| Crystal | Method | Remark | Density [g/cm³] |
|---|---|---|---|
| amorphous Ni76Y24 oxide | ML-r2SCAN+rVV10 | a learned potential made the glass | 5.58 |